Surrogate-model predictions

1. CuAu3(111) on a Ti3InN(111) substrate: ML-predicted r²SCAN+rVV10 work of separation W_sep 3.6 J/m²
2. Sb(0001)/B-terminated TiB2(0001) (aluminium diboride structure): ML-predicted r²SCAN+rVV10 (remark: this method has passed no lab check, and failed one on pairs that react) work of separation W_sep 1.4 J/m²
3. Pm-3n Nb3Te(111) on Pnnm Zr2Se(010): ML-predicted r²SCAN+rVV10 work of separation W_sep 2.9 J/m²
4. Cmce Bi2TeO6(010) on I4mm BaSrTi2O6(110) [perovskite (100)]: ML-predicted r²SCAN+rVV10 work of separation W_sep 1.6 J/m²
5. PdCoO2(01-12) on a Be(0001) substrate: ML-predicted r²SCAN+rVV10 work of separation W_sep 2.8 J/m²
6. CuZn(110) on OsB2(210) (ruthenium diboride structure): ML-predicted r²SCAN+rVV10 (remark: this method has passed no lab check, and failed one on pairs that react) work of separation W_sep 2.9 J/m²
7. Fd-3m LaPt2(100) on Pca21 CoAsS(010): ML-predicted r²SCAN+rVV10 (remark: this method failed a lab check: work of separation) work of separation W_sep 2.2 J/m²
8. Zr2InN(0001) on a MnTiO3(0001) substrate: ML-predicted r²SCAN+rVV10 (remark: this method failed a lab check: work of separation) work of separation W_sep 2.9 J/m²
9. SrBiO3(011) on a SiC(111)A (F-43m) substrate: ML-predicted r²SCAN+rVV10 work of separation W_sep 4.3 J/m²
10. YCu5(0001) on a zinc-blende BN(111)A substrate: ML-predicted r²SCAN+rVV10 (remark: this method failed a lab check: work of separation) work of separation W_sep 2.8 J/m²
11. V3Sb(100) on a Ti9Se2(010) substrate: ML-predicted r²SCAN+rVV10 work of separation W_sep 2.9 J/m²
12. F-43m InP(100) on Fm-3m GeTe(100): ML-predicted r²SCAN+rVV10 work of separation W_sep 1.1 J/m²
13. LaH2(111) on a LaB6(111) substrate: ML-predicted r²SCAN+rVV10 work of separation W_sep 1.5 J/m²
14. Cu(100) on a ZnPtF6(01-12) substrate: ML-predicted r²SCAN+rVV10 (remark: this method failed a lab check: work of separation) work of separation W_sep 1.2 J/m²
15. ScAl3(110) on a ZnSe(110) substrate: ML-predicted r²SCAN+rVV10 (remark: this method failed a lab check: work of separation) work of separation W_sep 1.5 J/m²
16. Pbcn Mo2C(010) on Pm-3m YZn(110): ML-predicted r²SCAN+rVV10 work of separation W_sep 3.7 J/m²
17. Sn(100) on an IrO2(100) substrate: ML-predicted r²SCAN+rVV10 work of separation W_sep 2.2 J/m²
18. TiSi2(001) (Cmcm) on a CaZn2P2(0001) substrate: ML-predicted r²SCAN+rVV10 (remark: this method failed a lab check: work of separation) work of separation W_sep 1.3 J/m²
19. Pm-3m ZrRu(110) on Fd-3m YPt2(110): ML-predicted r²SCAN+rVV10 work of separation W_sep 3.4 J/m²
20. orthorhombic CsPbBr3(010) on an YSF(10-10) substrate: ML-predicted r²SCAN+rVV10 work of separation W_sep 0.4 J/m²
21. Pm-3m ThRh3(110) on I4/mmm HfH2(112): ML-predicted r²SCAN+rVV10 work of separation W_sep 4 J/m²
22. ZrCoBi(110) on a GeF2(011) substrate: ML-predicted r²SCAN+rVV10 work of separation W_sep 1.4 J/m²
23. MoC(11-20) on an AlAsO4(10-12) substrate: ML-predicted r²SCAN+rVV10 (remark: this method failed a lab check: work of separation) work of separation W_sep 2.7 J/m²
24. BaSnF6(11-20) on a CsGeI3(11-20) substrate: ML-predicted r²SCAN+rVV10 work of separation W_sep 0.2 J/m²